| crystal | theory | mass density (ρ) [g/cm³] |
|---|---|---|
| a-Sb-S-Ge-Si (41 at.% S, 12 at.% Ge and 4 at.% Si, balance Sb) | an ML model of a learned potential | 4.34 |
| a-SiLaTaON (14.6 at.% Si, 10.4 at.% La, 9.7 at.% Ta, 57.4 at.% O and 7.8 at.% N) | an ML model of a learned potential | 5.37 |
| a-SiLaON (20.7 at.% Si, 16.3 at.% La, 57.3 at.% O and 5.7 at.% N) | an ML model of a learned potential | 4.39 |
| amorphous Ga27Te73 | an ML model of a learned potential | 5.34 |
| a-As-Sb-Te-Si (23 at.% Sb, 22 at.% Te and 14 at.% Si, balance As) | an ML model of a learned potential | 5.06 |
| a-Te-Ge-Se (28 at.% Ge and 12 at.% Se, balance Te) | an ML model of a learned potential | 5.12 |
| amorphous Sb78La22 oxide | an ML model of a learned potential | 4.87 |
| amorphous magnesium aluminum lanthanum silicon oxide (Al/(Mg+Al+La+Si) = 0.37, La/(Mg+Al+La+Si) = 0.16, Si/(Mg+Al+La+Si) = 0.07) | an ML model of a learned potential | 3.65 |
| a-SiScON (27.2 at.% Si, 12.2 at.% Sc, 36.4 at.% O and 24.2 at.% N) | an ML model of a learned potential | 3.01 |
| amorphous silicon magnesium aluminum oxide (Mg/(Si+Mg+Al) = 0.33, Al/(Si+Mg+Al) = 0.31) | an ML model of a learned potential | 2.64 |
| amorphous silicon magnesium scandium oxide (Mg/(Si+Mg+Sc) = 0.36, Sc/(Si+Mg+Sc) = 0.07) | an ML model of a learned potential | 2.58 |
| amorphous silicon aluminum oxide (Al/(Si+Al) = 0.37) | an ML model of a learned potential | 2.36 |